Estimates, from a fitted model

For each compound: ML-estimated heat of formation [eV/atom]; ML-estimated elastic modulus [GPa]
Co5Pt [P6/mmm] -0.06, 225
Hf5Sb3 -0.68, 131
Nb2S3 -1.26, 149
K3FeP2O8 -2.43, 76
LaYb2PRu2O11 -2.70, 152
Cu2As0.8Sb0.2HS5 [P21/c] -0.20, 44.9
H2CrO4 -1.32, 27.9
Dy1.35Bi7.65S6O7.5 -1.28, 85
EuAu4 -0.47, 70
ScI3 -1.40, 23.5
Cs3BaCoBr7 -1.86, 18.5
TiCo2B -0.58, 319
Ge3Na [No. 119] -0.06, 49.4
SbF5 [No. 12] -2.27, 33.8
Pt4S -0.03, 124
MgSe2S -0.74, 46.0
BSiW -0.35, 450
Ti3W5 -0.04, 221
MgSb2Se5 -0.52, 35.2
Ti0.98Hf0.02N0.93 -1.78, 464
YGe2 [Pnma] -0.68, 100
Ti4Si7N4 -0.90, 313
W4I3 -0.07, 51
H2Na2O5S -1.72, 39.5